ML estimates for possibly hypothetical materials

crystal & symmetry & case & functional & Cv-weighted anharmonic phonon linewidth as % of frequency \\
\hline
monoclinic Ba2VCo7Mo7N17 & No. 5 & evaluated at temperature T = 300 K & ML-DFT-r2SCAN & 1.03 \\
orthorhombic barium silver aluminum telluride (BaAgAlTe3) & No. 63 & evaluated at temperature T = 300 K & ML-r2SCAN+rVV10 & 5.65 \\